Surrogate-model predictions

ML-HSE06 run on alpha-Al2O3, nearest-neighbour configuration of substitutional Ti on the Al site and a single Sc atom replacing Al finished: binding energy at E_F = mid-gap = 0.13 eV
ML-estimated HSE06 run on hafnon, HfSiO4, Ta_Hf substitutional defect as a nearest neighbour of a single I atom replacing O finished: binding energy (positive if they attract) (I_O(-1) + Ta_Hf(0) → I_O–Ta_Hf(-1)) = 1.32 eV
surrogate HSE06 run on CuAu-type InGaAs2, F on As's site next to Na on Ga's site, an ordered alloy finished: equilibrium binding energy at mid-gap = 2.41 eV
ML-HSE06 run on zinc-blende GaAs, O_As-O_i complex finished: pair binding energy at total charge +1 = 0.86 eV
surrogate HSE06 run on monoclinic Ga2O3, nearest-neighbor pair of a hydrogen interstitial and interstitial beryllium finished: complex binding energy with E_F at the host's own trapped hole's level = -0.6 eV
ML-estimated HSE06 run on 4H-SiC, nearest-neighbour configuration of a single Be atom replacing Si and interstitial Na finished: binding energy evaluated at mid-gap = 1.7 eV
surrogate HSE06 run on bixbyite In2O3, Be on In's site next to Mn on In's site finished: defect-pair binding energy for Be_In(0) + Mn_In(+1) → Be_In–Mn_In(+1) = 0.58 eV
ML-estimated HSE06 run on zinc-blende InP, substitutional O on the P sublattice next to a Ta atom occupying an In site finished: energy gain upon O_P(0) + Ta_In(0) → O_P–Ta_In(0) = 0.66 eV
ML-estimated HSE06 run on bulk hexagonal BN, Ba on B's site next to Mo on B's site finished: binding energy for all-neutral constituents = 2.65 eV
estimated HSE06 run on wurtzite AlN, nearest-neighbour pair of the H interstitial and Sn on the Al sublattice finished: binding energy associated with Sn_Al(+1) + H_i(-1) → Sn_Al–H_i(0) = 1.08 eV
surrogate HSE06 run on m-ZrO2, In_Zr substitutional defect with Na at a site normally held by Zr as its nearest neighbour finished: complex binding energy with E_F at the conduction band's bottom = -0.44 eV
ML-HSE06 run on fluorite CeO2, nearest-neighbour configuration of the F_i defect and substitutional N on the O site finished: stabilization energy of the pair in N_O(+1) + F_i(-1) → N_O–F_i(0) = 0.96 eV
estimated HSE06 run on monoclinic HfO2 in P21/c, first-neighbour pair formed by an empty Hf lattice site and P occupying one Hf site finished: pair binding energy at total charge +1 = 0.8 eV
ML-HSE06 run on cubic diamond (C), N_C substitution paired with interstitial Ni finished: binding energy (positive if they attract) (N_C(0) + Ni_i(0) → N_C–Ni_i(0)) = 2.05 eV
ML-estimated HSE06 run on rhombohedral LaAlO3 in R-3c, nearest-neighbour configuration of a single P atom replacing O and a single Hf atom replacing Al finished: binding energy (positive if they attract) (between neutral defects) = 3.24 eV
ML-estimated HSE06 run on wurtzite GaN, Hf_Ga substitutional defect as a nearest neighbour of Ti substituting for Ga finished: energy released by the reaction Hf_Ga(+1) + Ti_Ga(+1) → Hf_Ga–Ti_Ga(+2) = -0.35 eV
estimated HSE06 run on rock-salt MgO, first-neighbour pair formed by the Cu_Mg substitutional defect and the N interstitial finished: binding energy of the complex formed via Cu_Mg(0) + N_i(-1) → Cu_Mg–N_i(-1) = 0.89 eV
surrogate HSE06 run on cubic GaSb, B atom occupying a Ga site next to interstitial H finished: energy lowering upon pairing, B_Ga(0) + H_i(-1) → B_Ga–H_i(-1) = 0.74 eV
surrogate HSE06 run on wurtzite ZnO, Al_Zn-C_Zn pair finished: binding energy (positive if they attract) (between neutral defects) = 0.27 eV
ML-HSE06 run on cubic Y2O3, P on Y's site next to a vacancy of Y finished: binding energy (positive if they attract) (Fermi level at the conduction band's bottom) = -1.45 eV
surrogate HSE06 run on fluorite CaF2, B on Ca's site next to In on Ca's site finished: binding energy in the neutral charge state = 2.06 eV
surrogate HSE06 run on silicon, first-neighbour pair formed by Ag occupying one Si site and one O atom in an interstitial position finished: pair binding energy (Ag_Si(+1) + O_i(0) → Ag_Si–O_i(+1)) = 0.64 eV
ML-predicted HSE06 run on zinc-blende ZnSe, one In atom in place of a host Zn atom next to Ag substituting for Zn finished: fixed-charge binding energy for Ag_Zn(-1) + In_Zn(+1) → Ag_Zn–In_Zn(0) = 0.41 eV
surrogate HSE06 run on HfZrO4 in Pc, nearest-neighbor pair of lanthanum substituting for zirconium and boron at a zirconium site, an ordered alloy finished: complex binding energy, B_Zr(-3) + La_Zr(-1) → B_Zr–La_Zr(-4) = 0.07 eV
surrogate HSE06 run on crystalline InGaZnO4, with Ga and Zn ordered in rows, Nb on In's site next to Y on Zn's site finished: binding energy in the neutral charge state = -0.36 eV
surrogate HSE06 run on cuprite Cu2O, Ga on Cu's site next to Mg on Cu's site finished: binding energy (positive if they attract) (between neutral defects) = -0.15 eV
ML-predicted HSE06 run on β-Si3N4, C_N-Na_Si pair finished: charge-conserving binding energy for C_N(-1) + Na_Si(-2) → C_N–Na_Si(-3) = -0.41 eV
ML-HSE06 hybrid DFT run on cubic Sc₂O₃, defect pair of vanadium at an interstitial site and an Al-on-Sc substitution finished: binding energy (positive if they attract) (Al_Sc(0) + vanadium_i(+1) → Al_Sc–vanadium_i(+1)) = 0.61 eV
ML-predicted HSE06 run on α-Ge, nearest-neighbour pair of B on the Ge sublattice and Sb on the Ge sublattice finished: fixed-charge binding energy for B_Ge(-1) + Sb_Ge(+1) → B_Ge–Sb_Ge(0) = 0.34 eV
ML-HSE06 run on α-quartz SiO2, 1NN complex of a single Si vacancy with the B_Si substitutional defect finished: binding energy (positive if they attract) (Fermi level at the valence band's top) = 2.02 eV